formula	space group	system	theory	remark	(+/0) thermodynamic transition level above the valence band edge [eV]
YScO₃ (yttrium orthoscandate)	P6₃cm, No. 185	Zr on the Sc site	ML-HSE	further charges may be stable	4.20
AsPSnZn	Cc, No. 9	As vacancy	ML-r2SCAN with HSE06 band edges	further charges may be stable	0.44
Na3SbO3	I-43m	Mo on Sb's site	ML-r2SCAN with HSE06 band edges	further charges may be stable	2.33
Cs3ErTe3	C2/m	interstitial Er	ML-r2SCAN+rVV10 with HSE06 band edges	further charges may be stable; 4f levels left out	2.42
YSc3O6	Ia-3	Au on Y's site	ML-HSE	further charges may be stable	1.36
ZrO₂ (zirconium oxide)	Pca2₁, No. 29	N on the O site	ML-r2SCAN with HSE06 band edges	further charges may be stable	1.87
WO3	P21/m	interstitial O	ML-r2SCAN+rVV10 with HSE06 band edges	further charges may be stable	1.69
GeMg₂P₄Sn	I4̄, No. 82	Sb on the Sn site	ML-HSE	further charges may be stable	1.69